Approximate values: calculated results with some random noise added.

In the case of Cu as an interstitial at the interface of Si0.5Ge0.5 on Si(111) (0.65×10¹⁴ per cm²) (remark: another sort of site lies lower; the alloy is an ordered stand-in), the energy change on moving the impurity from bulk silicon to the interface from approximate r2SCAN meta-GGA is about -0.03 eV.
When Te_Si at the GaP/Si(001) heterointerface (1.69·10¹⁴ at./cm²) is treated with approximate HSE06 hybrid DFT, the energy change on moving the impurity from bulk silicon to the interface is -0.24 eV.
Result for an interstitial fluorine impurity at the film-substrate interface of Si0.5Ge0.5 on Si(110) (1.19·10¹⁴ at./cm²) (remark: the alloy is an ordered stand-in), approximate HSE06 hybrid DFT level, energy change on moving the impurity from bulk silicon to the interface: -0.1 eV.
Question: For Na as an interstitial at the interface of GaAs on Ge(001) (1.55×10¹⁴ per cm²), what is the energy change on moving the impurity from bulk germanium to the interface in approximate r2SCAN meta-GGA? Answer: about -0.04 eV.
What does approximate r2SCAN meta-GGA give for the energy to transfer the dopant from the GaAs interior to the interface of As- or P-site Bi at the In0.5Ga0.5P-on-GaAs(001) interface (1.56·10¹⁴ at./cm²)? 0.0 eV.
The approximate r2SCAN meta-GGA functional places the energy to transfer the dopant from the AlAs interior to the interface for Se in place of As at the interface of AlAs on GaAs(001) (0.78×10¹⁴ per cm²) at about 0.0 eV.
Approximate r2SCAN meta-GGA energy to transfer the dopant from the GaAs interior to the interface for Al- or Ga-site In at the Al0.5Ga0.5As-on-GaAs(001) interface (0.78·10¹⁴ at./cm²): -0.1 eV.
Approximate r2SCAN meta-GGA predicts the energy to transfer the dopant from the In0.5Al0.5As interior to the interface for Al- or In-site Mg at the In0.5Al0.5As-on-InP(001) interface (0.72·10¹⁴ at./cm²) to be about -0.07 eV.
